Machine-learning estimates, not calculations

- Al2O3 (R-3c), Y(i)(+1), corundum: ML-r2SCAN migration enthalpy 2.53 eV
- AlAs (F-43m), O migration by the interstitial mechanism, zinc-blende, charge 0: ML-estimated r2SCAN kinetic barrier to long-range diffusion 2.1 eV